ML estimates for materials that may not exist:

Crystal & Symmetry & System & Theory & Remark & Result \\
\hline
bilayer Ti2PTe2 & - & - & ML-r2SCAN+rVV10 & this method failed a lab check & interfacial work of separation 0.371 J/m^2 \\
Ga2SiTe & I-42d & - & ML-r2SCAN+rVV10 & - & hole mass 0.34 mₑ \\
K3Y2PuS6 & C2/m & - & ML-HSE06 hybrid DFT & - & predicted energy band gap 2.71 eV \\
Mn4CuGe7S16 & I-42m & (101)-oriented surface & ML-RPBE & - & OH adsorption energy (RPBE) 0.08 eV \\
ZnInAlSe4 & I-4 & - & ML-r2SCAN meta-GGA & - & predicted energy band gap 2.02 eV \\
Cd0.625Mg0.375S0.8125Te0.1875/InP heterostructure, (001) orientation, at the in-plane lattice constant of InP & - & - & ML-HSE06 + SOC & this method failed a lab check & electron barrier from Cd0.625Mg0.375S0.8125Te0.1875 into InP -0.15 eV \\
Li2MgSi2Se3S2O & P-1 & temperature: 300 K & ML-r2SCAN meta-GGA & - & lattice thermal conductivity κl in the absence of isotopic disorder 2.12 W/m-K \\
Y2CuO4 & I4/mmm & O migration by the vacancy mechanism, charge: -2, path: the easiest & ML-HSE06 on a learned potential's paths & - & migration energy barrier 0.71 eV \\
GaAs1−xPx (x = 0.875)/AlAs1−xSbx (x = 0.125) heterostructure, (110) orientation, at the in-plane lattice constant of AlAs & - & - & ML-HSE06 + SOC & this method failed a lab check & electron barrier from GaAs0.125P0.875 into AlAs0.875Sb0.125 -0.06 eV \\
Zr5Fe3Cu2C5 & P-62m & - & ML-r2SCAN meta-GGA & - & modulus of elasticity in shear 101 GPa \\
amorphous O-H (15 at.% H, balance O, 2.277 g/cc) & - & - & ML-r2SCAN+rVV10 & a learned potential made the glass & modulus of elasticity in tension 109 GPa \\
CaAg2CsCl8 & P2/m & - & ML-r2SCAN+rVV10 & - & hole mass 5.1 mₑ \\
Ag2BeGeTe4 & I-4 & (101)-oriented surface & ML-r2SCAN meta-GGA & - & ΔE_CH3* (r2SCAN) 0.67 eV \\
Ba4In2Te2S5 & P4/mbm & - & ML-HSEsol & - & predicted energy band gap 2.96 eV \\
BaY2O4 (barium yttrium oxide) & Pccn & (110)-oriented surface, from the bulk band edges & ML-r2SCAN meta-GGA & - & VBM depth below vacuum 4.31 eV \\
NaAg2PSe4 & I-42m & V_P center & ML-r2SCAN+rVV10 with HSE06 band edges & further charges may be stable & trap level Et − Ev (0/-1) 0.81 eV \\